Machine-learning estimates (not first-principles results).

Calculations on Ti3SnO8 [P63mc] with ML-r2SCAN+U yield a conduction-band effective mass of 2.3 m_0.

Calculations on SbAsSe4 [P21] with ML-r2SCAN+rVV10 yield a conduction-band effective mass of 0.5 m_0.

With ML-DFT-r2SCAN, we obtain for Pr(SO4)(OH) [P21/c] a conduction-band effective mass of 3 m_0.

Calculations on NaBiCu2F8 [I422] with ML-DFT-r2SCAN yield a conduction-band effective mass of 19 m_0.

With ML-DFT-r2SCAN, we obtain for CuHgF4 [I4/mcm] a conduction-band effective mass of 0.6 m_0.

Calculations on Ba7Co2SiO12 [R-3c] with ML-DFT-r2SCAN yield a conduction-band effective mass of 22 m_0.

Calculations on CsEuAsS4 [Pm] with ML-r2SCAN+rVV10 yield a conduction-band effective mass of 1.0 m_0.

Calculations on Ba2F5 [C2/c] with ML-DFT-r2SCAN yield a conduction-band effective mass of 20 m_0.